NaRu2N4 (Pmmn), (010) facet
functional: ML-RPBE
adsorption energy of O by RPBE: 1.4 eV

CaAu2Zn10 (Fmmm)
functional: ML-DFT (r2SCAN)
plasma frequency: 6.0 eV